the interface of GaAsSb (Sb fraction 0.625) with InAlAs (In fraction 0.1875), strained to InP (110) was studied in ML-HSE06 + spin-orbit coupling (remark: this method failed a lab check), where its hole barrier from the first layer into the second layer equals 0.91 eV.